ML-r²SCAN gives a-Mg₀.₇₉Si₀.₁₇Al₀.₀₄O₁.₁₉ (remark: a learned potential made the glass) a formation energy of -2.86 eV/atom. ML-r²SCAN predicts that a-Ta₀.₅₃Si₀.₄₁Ti₀.₀₆OxNy (N/(N+O) = 0.1) (remark: a learned potential made the glass) has a formation energy of -2.71 eV/atom. ML-r²SCAN predicts that a-Si–Mg–Ti–O (28.4 at.% Si, 5.3 at.% Mg, 1.4 at.% Ti and 64.9 at.% O) (remark: a learned potential made the glass) has a formation energy of -2.91 eV/atom. ML-r²SCAN gives amorphous Sb93Sc7 oxide (remark: a learned potential made the glass) a formation energy of -1.86 eV/atom.